Estimates, from a fitted model

ML-estimated Debye temperature Θ_D [K]:
Bi2Tb3Se2 = 184
Mo0.3072W0.4608Ti0.032Si2 = 650
CoIr2 = 400
Sc2Rh = 235
MnIn3Rh = 231
NiTe0.56Se1.44 = 243
Zr0.106Ti0.96Al0.8406Ga0.0934 = 496
NaGeSe4 = 176